Machine-learning estimates, not calculations

ML-r²SCAN+rVV10 gives Pm-3m CoAl(110) on P63/mmc Ta3AlC2(0001) a work of separation of 4.89 J/m².
ML-r²SCAN+rVV10 gives P-6m2 TaN(11-20) on Fd-3m MgCu2(111) a work of separation of 3.15 J/m².
ML-r²SCAN+rVV10 predicts that I4/mmm TiH2(101) on P63/mmc Ta4AlC3(0001) has a work of separation of 4.19 J/m².
ML-r²SCAN+rVV10 gives cubic LaPb3(100) covered by Chevrel-phase Mo3Te4(01-12) a work of separation of 1.01 J/m².
ML-r²SCAN+rVV10 predicts that tetragonal GeO2(100) covered by rhombohedral RbTbSe2(10-14) has a work of separation of 0.52 J/m².
ML-r²SCAN+rVV10 gives rhombohedral RbLaS2(10-14) covered by trigonal MgBr2(0001) a work of separation of 0.23 J/m².
ML-r²SCAN+rVV10 gives marcasite-type NiSb2(010) covered by fluorite-type NiSi2(111) a work of separation of 1.31 J/m².
ML-r²SCAN+rVV10 predicts that Pd(001) on Li2SiO3(100) (lithium metasilicate structure) (remark: this method failed a lab check: a work of adhesion's change between two substrates) has a work of separation of 0.67 J/m².
ML-r²SCAN+rVV10 predicts that orthorhombic TiGe2(010) covered by hexagonal NdGa2(0001) has a work of separation of 2.42 J/m².
ML-r²SCAN+rVV10 gives rhombohedral LaAlO3(10-14) covered by zinc-blende AlSb(110) a work of separation of 1.36 J/m².
ML-r²SCAN+rVV10 predicts that cubic Co2MnSi(110) covered by cubic LiZn(100) has a work of separation of 2.35 J/m².
ML-r²SCAN+rVV10 gives cubic CaTe(100) covered by cubic Ag2O(110) a work of separation of 1.24 J/m².
ML-r²SCAN+rVV10 predicts that Ni(001) on top of CrB-type NbB(010) (remark: this method has passed no lab check, and failed one on pairs that react) has a work of separation of 4.74 J/m².
ML-r²SCAN+rVV10 gives P6/mmm NbB2(0001) on P63/mmc Tc(10-11) a work of separation of 5.95 J/m².
ML-r²SCAN+rVV10 predicts that orthorhombic ScAlO3(110) covered by L12 ThRh3(111) (remark: this method failed a lab check: work of separation) has a work of separation of 1.63 J/m².
ML-r²SCAN+rVV10 predicts that CoAl(110) on LaGaO3(120) (orthorhombic perovskite structure) (remark: this method failed a lab check: a work of adhesion's change between two substrates) has a work of separation of 1.35 J/m².
ML-r²SCAN+rVV10 predicts that cubic KTaO3(100) covered by hexagonal InGaO3(0001) has a work of separation of 1.11 J/m².
ML-r²SCAN+rVV10 predicts that L12 NbRh3(111) covered by D03 Fe3Si(111) has a work of separation of 4.34 J/m².
ML-r²SCAN+rVV10 gives monoclinic YTaO4(010) covered by orthorhombic Zn2SnO4(011) [spinel (111)] a work of separation of 1.55 J/m².
ML-r²SCAN+rVV10 predicts that cubic Li3Sb(111) covered by β-BeO2H2(011) has a work of separation of 0.55 J/m².
ML-r²SCAN+rVV10 predicts that tetragonal MnPd(001) covered by cubic ThN(100) has a work of separation of 2.52 J/m².
ML-r²SCAN+rVV10 gives rhombohedral B(10-11) covered by orthorhombic PbCl2(001) a work of separation of 1.56 J/m².
ML-r²SCAN+rVV10 gives tetragonal MgH2(100) covered by rock-salt LiF(100) a work of separation of 0.3 J/m².
ML-r²SCAN+rVV10 gives Al3Sc(111) on B-ended MoB2(0001) (rhombohedral MoB2 structure) (remark: this method has passed no lab check, and failed one on pairs that react) a work of separation of 3.02 J/m².
ML-r²SCAN+rVV10 gives orthorhombic Ag2GeS3(100) covered by cubic HfO2(111) a work of separation of 0.37 J/m².
ML-r²SCAN+rVV10 predicts that Pnma Co2Si(100) on Cmcm TiSi2(001) has a work of separation of 5.04 J/m².
ML-r²SCAN+rVV10 gives Au(111) on ScB2(10−11) (aluminium diboride structure) (remark: this method has passed no lab check, and failed one on pairs that react) a work of separation of 2.69 J/m².
ML-r²SCAN+rVV10 predicts that hexagonal NbB2(10-11) covered by orthorhombic Cr3C2(001) has a work of separation of 4.03 J/m².
ML-r²SCAN+rVV10 gives tetragonal Nb3Si(100) covered by B2 ErMg(100) a work of separation of 3.28 J/m².
ML-r²SCAN+rVV10 predicts that rhombohedral LaCuO3(01-12) covered by cubic CoSi2(110) has a work of separation of 4.64 J/m².
ML-r²SCAN+rVV10 gives Fm-3m TiC(100) on I4/mmm TiH2(101) a work of separation of 2.43 J/m².
ML-r²SCAN+rVV10 gives P63mc GaN(0001)B on R-3m Bi2Se3(0001) a work of separation of 0.57 J/m².